Estimated by a model fitted to DFT

## β-Ga2O3, O_i defect and the Ni_i defect on neighbouring sites
estimated HSE06 results
remark: shallow levels aren't counted
energy of the 0/-1 transition above the valence band top: 3.44 eV

## zinc-blende GaP, La on Ga's site next to O on P's site
surrogate HSE06 results
pair binding energy at total charge -1: 1.25 eV

## A-type La2O3, nearest-neighbour pair of C at a site normally held by La and the Cd-on-La substitution
ML-estimated HSE06 results
remark: shallow levels aren't counted
E(+5/+4) − E_VBM: 0.01 eV

## InGaZnO4 in P2/m, Li on In's site next to Sr on Zn's site, an ordered alloy
ML-estimated HSE06 results
remark: shallow levels aren't counted
position of the +2/+1 level above the VBM: 0.21 eV

## monoclinic HfO2, Se on O's site next to Ta on Hf's site
surrogate HSE06 results
binding energy of the complex formed via Se_O(+6) + Ta_Hf(+1) → Se_O–Ta_Hf(+7): -1.26 eV

## zinc-blende GaAs in F-43m, Lu_Ga-S_As complex
ML-estimated HSE06 results
neutral-state association energy: 0.3 eV

## α-quartz SiO2, B_Si-Li_Si complex
ML-estimated HSE06 results
binding energy of the complex formed via B_Si(0) + Li_Si(+1) → B_Si–Li_Si(+1): 1.93 eV

## zinc-blende GaSb, Fe_Ga substitutional defect immediately neighbouring Si on the Sb sublattice
ML-predicted HSE06 results
remark: shallow levels aren't counted
ε(-1/-2) measured down from the conduction band edge: 0.59 eV

## 4H-SiC, Al substituting for Si and O at a site normally held by Si on neighbouring sites
surrogate HSE06 results
binding energy of the -1 complex: 0.41 eV

## bulk 2H-WS2, Fe on the W site next to an extra, interstitial C atom
estimated HSE06 results
binding energy at E_F = mid-gap: 1.94 eV

## rutile GeO2, complex of Na occupying one Ge site and N substituting for O at nearest-neighbour separation
ML-estimated HSE06 results
binding energy of the complex formed via N_O(0) + Na_Ge(-2) → N_O–Na_Ge(-2): 0.35 eV

## wurtzite AlN, C_Al-Mo_Al complex
ML-estimated HSE06 results
remark: shallow levels aren't counted
transition level above valence band (+1/0): 3.46 eV

## diamond-cubic Ge in Fd-3m, Si on Ge's site next to Sn on Ge's site
ML-HSE06 results
binding energy associated with Si_Ge(0) + Sn_Ge(0) → Si_Ge–Sn_Ge(0): 0.01 eV

## CuAu-I ordered InGaAs2 in P-4m2, nearest-neighbour pair of a vacancy left by a missing As atom and a vacancy on the In sublattice, an ordered alloy
ML-predicted HSE06 results
association energy for v_As(+1) + v_In(-1) → v_As–v_In(0): 1.48 eV

## bixbyite In2O3, Li_In-Zn_In pair
surrogate HSE06 results
neutral-state association energy: 1.39 eV

## wurtzite GaN in P63mc, single Y atom replacing Ga directly beside Cr at an interstitial site
ML-estimated HSE06 results
equilibrium binding energy at mid-gap: 0.31 eV

## wurtzite BeO, nearest-neighbour pair of Ge occupying one Be site and Nb at a site normally held by Be
ML-estimated HSE06 results
remark: shallow levels aren't counted
transition level above valence band (+5/+4): 1.38 eV

## Al2O3 in R-3c, Bi atom at an interstitial site, q = +5, corundum
surrogate r2SCAN results
activation energy for migration: 4.71 eV

## zinc-blende ZnSe, Li_Zn-Ti_Zn pair
ML-HSE06 results
complex binding energy with E_F at the conduction band's bottom: 0.03 eV

## β-Si3N4, single Cr interstitial directly beside P occupying one Si site
ML-HSE06 results
remark: shallow levels aren't counted
transition level above valence band (+1/0): 2.78 eV

## zinc-blende CdTe, Si(i) [0]
surrogate r2SCAN results
migration barrier: 0.52 eV

## bulk 2H-MoS2, Al in place of one Mo atom paired with an O atom occupying a S site
ML-predicted HSE06 results
binding energy when E_F lies at the valence band's top: 0.41 eV

## bulk 2H-Se₂W, interstitial vanadium diffusion, doubly positive
surrogate DFT-r2SCAN results
migration barrier: 1.47 eV

## orthorhombic Si2N2O, N-site C with an adjacent N vacancy with charge 0
ML-r2SCAN results
migration barrier: 4.61 eV